W6Si5 (Ibam, No. 72) | ML-r²SCAN | phonon band center 237 1/cm
BaCaMgF6 (Imma, No. 74) | ML-r²SCAN | wavenumber of the highest-lying longitudinal polar phonon 573 1/cm